Estimates, from a fitted model

Ti0.81In0.19 | ML-estimated tensile modulus | 142 GPa
Ca2Sc2O5 | ML-estimated forbidden gap | 6.3 eV
Cd0.19Mg0.81CO3 | ML-estimated ε_0 | 7.9
TaTe1.01S0.99 | ML-estimated θ_D | 246 kelvin